Neural-network predictions for known or invented materials.

| formula | space group | functional | electron effective mass [m_e] |
|---|---|---|---|
| Ba2MnAlN3 | P1, #1 | ML-r²SCAN | 1.6 |
| C18H34B2FeN2 | P-1, #2 | ML-r2SCAN+rVV10 | 11 |
| K3Na3Y2Si4O14 | R-3m, #166 | ML-r²SCAN | 0.5 |
| KPuCl6 | C2/m, #12 | ML-r2SCAN+rVV10 | 10 |
| BAs2CuO6 | P21/c, #14 | ML-r²SCAN | 2.0 |
| Cs4CaAuO4 | P-1, #2 | ML-r²SCAN | 11 |
| hafnium triselenide | P21, #4 | ML-r2SCAN+rVV10 | 0.4 |
| V2O4(MoO4) | Pnma, #62 | ML-r2SCAN+rVV10 | 1.3 |
| NaSc5Sn2O10 | R-3m, #166 | ML-r²SCAN | 0.9 |
| Mn3Cr2As5S5O30 | P42nm, #102 | ML-r²SCAN | 7 |
| Cs10Ta4H9S8Br9 | Immm | ML-r2SCAN+rVV10 | 5 |
| Na2LaBiSe4 | P21, #4 | ML-r2SCAN+rVV10 | 0.4 |